Within ML-r2SCAN meta-GGA, the (001) facet of AgLa2LiO2S2 (#115) is found to have an ionization potential of 5.16 eV. In3TlP4 (#215) was studied in ML-r²SCAN, quasi-harmonic to first order, where its mean linear thermal expansion at 300 K by r2SCAN equals 5.0 10⁻⁶/K. Ni(111) on top of Mg2SiO4(100) (olivine type) was studied in ML-r²SCAN+rVV10 with HSE06 band edges, where its electron barrier equals 3.57 eV. the ZnTe(110)/Ti3Ir interface was studied in ML-r²SCAN with HSE06 band edges (remark: this method failed a lab check), where its electron barrier equals 0.89 eV. Within ML-HSE06 hybrid DFT, FeBaLiO3 (#64) is found to have an electronic permittivity of 3.86. CrOBr (#59) was studied in ML-r²SCAN+rVV10 and HSE06, where its static dielectric constant equals 7.3. ZnCu2SiS4 (#10) was studied in ML-r2SCAN meta-GGA, where its electronic permittivity by r2SCAN equals 7.70. Sc on the Nd site (Sc_Nd) in NdKS2 (#166) (defect formation energy minimized over growth conditions) was studied in ML-r²SCAN+rVV10 with HSE06 band edges (remark: further charges may be stable), where its formation energy with Fermi level in mid gap equals 0.17 eV.